Estimates, from a fitted model

# ML-estimated band gap [eV]; ML-estimated thermal conductivity κ [W/(m K)]; ML-estimated Debye temperature [K]; ML-estimated bulk modulus K [GPa]
Pb0.9Sr0.1S = 0.91 0.9 201 51
Ru2AgBrO7 = 0.88 2.2 280 76
Cd4P3 = 0.65 2.3 227 63
La0.8V0.2BiCu2O2S2 = 1.20 0.8 282 90
hexagonal GaErO3 = 4.59 7.9 481 190
Y2PBr11 = 3.04 0.69 132 13
Cs0.05K0.95I = 5.97 1.9 126 12
AlKH8N4 = 4.52 2.1 417 25